Estimates only: a machine-learned model predicted what each named method would give, and no value below is a calculation or measurement. Some random noise has been added.

For fluorite-type ceria(111) coated with platinum(111), with Si at a dose of 1.1e15 cm^-2 at the boundary (remark: this method failed a lab check: a work of adhesion's change between two substrates), the ML-r2SCAN+rVV10 relaxed film-substrate work of separation is 1.7 J m⁻².
Our ML-HSE06 estimate of the E_bind for neutral defects (positive = bound) for a substitutional W atom complexed with Ni at an interstitial site in diamond cubic Si is 2.8 eV.
For the interface between ruthenium aluminide (110) and Re-terminated rhenium diboride-type rhenium diboride (0001) containing S at 2.0 atoms per nm² (remark: not checked against measurements), ML-r²SCAN gives the relaxed work of separation (cost per unit area of detaching the film, with the impurity on the more favourable face) as 3.26 J m⁻².
The ML-HSE06 data give the E_bind (positive = bound) for neutral pair from neutral constituents for the complex formed by interstitial silver and a magnesium substitutional in Ge (germanium) as about 2.2 eV.
The ML-HSE06 binding energy of the complex for neutral pair from neutral constituents (energy released on pairing) for the W-Li pair (W_{i}–Li_{i}) in tetragonal ZrSiO4 (I41/amd, #141) is 0.3 eV.
In ML-HSE06, the stepwise interstitial binding energy associated with an interstitial Fe atom added to a vacant site bordered by one Sn in substitutional positions in diamond cubic Si (Fd-3m) (remark: all defects neutral) is about 2.8 eV.
As for a single Cr interstitial added to a vacant site bordered by one Zn in substitutional positions in diamond-cubic Ge (Fd-3m), the interstitial binding energy (relative to the existing neutral cluster and a distant neutral interstitial, positive if bound) with ML-HSE06 comes out at 2.87 eV.
Result for the ruthenium(0001)/tantalum nitride (101̄0) (tungsten carbide type) stack with Cl at a coverage of 0.67 ML between the layers (remark: not checked against measurements), ML-r²SCAN level, work of separation (relaxed separated slabs minus the joined interface, per unit area, with the impurity on its preferred side): 0.7 J m⁻².
In the case of Ga on a host lattice site at the junction of YPt₂ and germanium(001) (remark: an idealized interface), the segregation energy (minimum dopant energy over interface sites minus its energy within the semiconductor) from ML-r²SCAN is -0.6 eV.
The ML-r²SCAN segregation energy (negative when the best interface site is more stable than a site inside the semiconductor) for Te substituting for Ge located at the germanium(001)/hafnium (hcp) boundary (remark: an idealized interface) is about -2.46 eV.
System: a single Hf interstitial at the plane of contact between HfIr₃ and silicon(111) (remark: an idealized interface); functional: ML-r²SCAN; dopant segregation energy (positive if the dopant prefers the semiconductor interior to every interface site): about -2.83 eV.
ML-HSE06 predicts the E<sub>b</sub> (neutral pair from neutral constituents, energy cost of separating the pair) for S on C's site next to interstitial Pd in 3C-SiC (F-43m) to be 1.1 eV.
With ML-HSE06, the binding energy (positive if they attract) (between neutral defects) for a Vac$_\text{As}$-P$_\text{Ga}$ pair in CuAu-type In$_{0.5}$Ga$_{0.5}$As (ordered alloy) is 2.0 eV.
For the CuAu(101)/Si-terminated X1 oxyorthosilicate-type lanthanum oxyorthosilicate (010) stack with 6.5 atoms/nm² of C between the layers (remark: not checked against measurements), ML-r²SCAN gives the work of separation as about 0.03 J m⁻².
The ML-HSE06 binding energy (positive if they attract) (between neutral defects) for a palladium–silicon defect pair (PdIn–SiP) in zincblende indium monophosphide is 0.9 eV.
Modelling a defect pair of C substituting for Hf and Nb substituting for Hf in m-HfO2 with ML-HSE06, one finds that the complex binding energy for neutral pair from neutral constituents (positive if bound) is 0.79 eV.
